Properties predicted by machine learning for possibly hypothetical materials (not simulated directly)

Calculations on Sr₄CaSe₅ (space group I4/mmm) with ML-r2SCAN+rVV10 yield a shear modulus μ of 31.9 GPa.

Calculations on CuV₅O₁₂ (space group C2/m) with ML-DFT-r2SCAN yield a shear modulus μ of 43.8 GPa.